ML estimates for possibly hypothetical materials (not simulated directly).

Crystal; Symmetry; System; Theory; Remark; Result
zinc oxide (0001)–Zr₆FeAl₂ interface; -; -; ML-r2SCAN with HSE06 band edges; this method failed a lab check; n-SBH -0.45 eV
monoclinic CaMg(TeO₃)₂; P2₁/c; -; ML-PBEsol; -; rigidity modulus 38.8 GPa
Ti3GeC; Cmcm; -; ML-r2SCAN; -; rigidity modulus 108 GPa
β-Ga₂O₃(001)–VAu₂ interface; -; -; ML-r2SCAN with HSE06 band edges; this method failed a lab check; n-SBH 0.35 eV
tetragonal KFeGe; P4/nmm; -; ML-r2SCAN; -; estimated band gap Eg 0.00 eV
spinel-type magnesium aluminate (001)/molybdenum(110) interface; -; -; ML-r2SCAN+rVV10 with HSE06 band edges; -; n-SBH 2.84 eV
SrPt2P2; I4/mmm; (107) surface; ML-r2SCAN; -; surface energy 0.58 J/m²
monoclinic Sc₅AuSe₄; C2/m; -; ML-r2SCAN+rVV10; -; bare plasma frequency ωpl 2.53 eV